| Formula | Symmetry | Case | Method | Remark | Result |
|---|---|---|---|---|---|
| amorphous Sn0.6Nb0.4O2.2 on Si | - | - | ML-r2SCAN with hybrid band edges | a learned potential made the glass; this method failed a lab check | CBO (insulator relative to the semiconductor) -0.26 eV |
| Tl(0001)/antifluorite-structured Li2O(110) stack | - | - | ML-r2SCAN+rVV10 | this method failed a lab check | work of separation 0.55 J/m² |
| bismuth plutonium oxide Bi6PuO12 | P-1 | (010) slab | ML-r2SCAN meta-GGA | - | surface formation energy 0.34 J/m² |
| cadmium strontium oxide CdSr4O5 | I-4m2 | Sn_O | ML-r2SCAN with HSE06 band edges | further charges may be stable | trap level E_t − E_v (-/0) 2.78 eV |
| amorphous La60Al25Zr10Si5 oxide | - | - | ML-r2SCAN meta-GGA | a learned potential made the glass | total dielectric constant (electronic + ionic) 20.6 |
| strontium beryllium oxide Sr2Be3O5 | Cmmm | migration of the O vacancy, ion charge: -2, path: the easiest | ML-r2SCAN on a learned potential's paths | - | migration energy barrier 0.81 eV |
| Y2RhCu3 intermetallic | Fmmm | - | ML-r2SCAN meta-GGA | - | bulk elastic modulus 98 GPa |
| Ta2Ru4SnBi intermetallic | I4_1/amd | (103) slab | ML-r2SCAN meta-GGA | - | E_vac − E_F 4.15 eV |
| film of monoclinic Lu2SiO5(11-1) on tetragonal LaCuOS(101) | - | - | ML-r2SCAN+rVV10 | this method failed a lab check | work of separation 1.34 J/m² |
| vanadium cadmium oxide V2CdO | R-3m | (10-11) slab | ML-r2SCAN meta-GGA | - | E_vac − E_F 3.83 eV |
| Ti2PbO6 | P-31m | neutral O vacancy, O-rich | ML-r2SCAN meta-GGA | - | energy of formation 1.84 eV |
| C22H17P | P2_1 | - | ML-r2SCAN+rVV10 | - | heat of formation 0.05 eV per atom |
| RbLiPaS3 | Cmcm | - | ML-r2SCAN+rVV10 | - | average electron effective mass 8.5 m0 |
| zirconium nickel antimonide Zr2NiSb | P2_1/m | (11-1) slab | ML-r2SCAN meta-GGA | - | E_vac − E_F 3.84 eV |
| PuTl2SbSe4 | P2/m | - | ML-r2SCAN+rVV10 | - | heat of formation -0.87 eV per atom |
| Se | P3121 | interstitial Mn | ML-HSE06 hybrid DFT | further charges may be stable | trap level E_t − E_v (-/0) 1.22 eV |
| K8Sn2O9 | P3m1 | - | ML-r2SCAN meta-GGA | - | modulus of rigidity 16.0 GPa |
| Au(001)/Al-terminated 211 MAX-structured Nb2AlC(0001) stack | - | - | ML-r2SCAN+rVV10 | this method failed a lab check | work of separation 3.51 J/m² |
| La(111) on MgF2(110) (rutile structure) | - | - | ML-r2SCAN+rVV10 with HSE06 band edges | - | Schottky barrier height for electrons 1.83 eV |
| Fm-3m Co(111) on P21/m HfS3(001) | - | - | ML-r2SCAN+rVV10 with HSE06 band edges | this method failed a lab check | Schottky barrier height for electrons 0.23 eV |
| sodium scandium fluoride NaScF4 | P3_1 | - | ML-r2SCAN0 | - | high-frequency dielectric constant 2.07 |
| praseodymium magnesium zirconium oxide Pr2MgZrO6 | P4_2/m | - | ML-r2SCAN meta-GGA | - | average electron effective mass 1.46 m0 |
| a-Si0.78Ta0.12Ti0.1Ox | - | - | ML-r2SCAN with HSE06's shift | a learned potential made the glass; this method failed a lab check | predicted Tauc gap 5.04 eV |
| Li3SrTcN3 | R-3 | (0001) surface | ML-r2SCAN meta-GGA | - | ionization potential (IP) 2.25 eV |